# Values estimated by a neural network for known or invented materials

Crystal	Space group	Method	Result
GeSe$_{4}$	P$\bar{4}$	ML-r2SCAN+rVV10	atomization energy per atom 3.1 eV atom⁻¹
Ba5Y3Zn4SnPd10	Pmmm	ML-r2SCAN	imaginary dielectric function ε$_{2}$ (interband only) at 1 eV 27